Learned estimates of DFT results for real and hypothetical materials (not simulated directly)

Crystal & Symmetry & System & Method & Remark & Result \\
\hline
Bi$_{6}$O$_{20}$SrV$_{4}$ & P$\bar{1}$ & Pm$_{\mathrm{Sr}}$, growth conditions giving the lowest defect formation energy & ML-r²SCAN with HSE06 band edges & further charges may be stable & formation energy with Fermi level in mid gap -0.61 eV \\
PtSeSn & Pca2$_{1}$ & F$_{\mathrm{Se}}$, growth conditions giving the lowest defect formation energy & ML-r²SCAN with HSE06 band edges & further charges may be stable & formation energy with Fermi level in mid gap 1.06 eV \\
Sb$_{2}$Se$_{3}$ & P2$_{1}$/c & V$_{\mathrm{Sb}}$, growth conditions giving the lowest defect formation energy & ML-r²SCAN+rVV10 with HSE06 band edges & further charges may be stable & formation energy with Fermi level in mid gap 0.78 eV \\
CrN$_{3}$Sm & Pnma & Sm$_{\mathrm{Cr}}$, growth conditions giving the lowest defect formation energy & ML-r²SCAN with HSE06 band edges & further charges may be stable & formation energy with Fermi level in mid gap 4.32 eV \\
AlAsGe$_{2}$Si$_{2}$ & Imm2 & Sn$_{\mathrm{Ge}}$, growth conditions giving the lowest defect formation energy & ML-r²SCAN+rVV10 with HSE06 band edges & further charges may be stable & formation energy with Fermi level in mid gap 0.25 eV \\
MgCd3Te4 & Amm2 & In on Cd's site, in the growth that favours it most & ML-r²SCAN+rVV10 with HSE06 band edges & further charges may be stable & formation energy with Fermi level in mid gap 0.03 eV \\
ordered CdSe$_{0.875}$S$_{0.125}$ & P$\bar{1}$ & Se$_{\mathrm{Cd}}$, growth conditions giving the lowest defect formation energy & ML-r²SCAN+rVV10 with HSE06 band edges & further charges may be stable & formation energy with Fermi level in mid gap 1.54 eV \\
In$_{2}$S$_{8}$Zn$_{5}$ & C2 & Cs$_{\mathrm{i}}$ & an ML model of the study of a defect (r²SCAN, against HSE06's band edges) & further charges may be stable & defect's formation energy in mid-gap, under the growth that favours it 2.51 eV \\
beta-AlF$_{3}$ & - & Cl$_{\mathrm{F}}$, growth conditions giving the lowest defect formation energy & ML-r²SCAN with HSE06 band edges & further charges may be stable & formation energy with Fermi level in mid gap 0.82 eV \\
AlGaO$_{3}$ & R$\bar{3}$ & Cr$_{\mathrm{Ga}}$ & an ML model of the study of a defect (r²SCAN, against HSE06's band edges, with one trapped carrier's self-interaction removed) & further charges may be stable & defect's formation energy in mid-gap, under the growth that favours it 0.06 eV \\
CaTiO3 & Pnma & V on Ti's site & an ML model of the study of a defect (r²SCAN, against HSE06's band edges) & further charges may be stable & defect's formation energy in mid-gap, under the growth that favours it -0.50 eV \\
M-type HoO$_{4}$Ta & - & Mn$_{\mathrm{Ta}}$, growth conditions giving the lowest defect formation energy & ML-r²SCAN with HSE06 band edges & further charges may be stable & formation energy with Fermi level in mid gap 0.40 eV \\
ordered AgGaSe$_{0.5}$S$_{1.5}$ & C2 & F$_{\mathrm{S}}$, growth conditions giving the lowest defect formation energy & ML-r²SCAN with HSE06 band edges & further charges may be stable & formation energy with Fermi level in mid gap 1.11 eV \\
CdZnMn2Te4 & R3 & La on Cd's site, in the growth that favours it most & ML-r²SCAN+rVV10 with HSE06 band edges & further charges may be stable & formation energy with Fermi level in mid gap 1.71 eV \\
AgCuIn$_{2}$S$_{4}$ & I$\bar{4}$2m & H$_{\mathrm{i}}$, growth conditions giving the lowest defect formation energy & ML-r²SCAN with HSE06 band edges & further charges may be stable & formation energy with Fermi level in mid gap 1.12 eV \\
In3O4F & P21 & In vacancy, in the growth that favours it most & ML-r²SCAN+rVV10 with HSE06 band edges & further charges may be stable & formation energy with Fermi level in mid gap 5.43 eV \\